Rough figures, taken from calculations and perturbed at random

monoclinic HfO2 (P21/c), Ti on Hf's site next to interstitial H
functional: approximate HSE
E(-2/-3) - E_VBM: 5.57 eV

alpha-Al2O3, missing oxygen atom complexed with substitutional magnesium on the aluminum site
functional: approximate HSE
E(+1/0) - E_VBM: 3.67 eV

ordered Hf0.5Zr0.5O2 (Pc, No. 7), substitutional yttrium on the zirconium site complexed with substitutional titanium on the hafnium site, ordered arrangement of the alloy atoms
functional: approximate HSE
E(0/-1) - E_VBM: 0.43 eV

monoclinic ZrO2, substitutional yttrium on the zirconium site complexed with substitutional calcium on the zirconium site
functional: approximate HSE
remark: the host may rearrange around Ca_Zr–Y_Zr(0); the host may rearrange around Ca_Zr(0)
E_b ((Ca_Zr-Y_Zr)^{0} formed from Ca_Zr^{0} + Y_Zr^{0}, positive if bound): 0.51 eV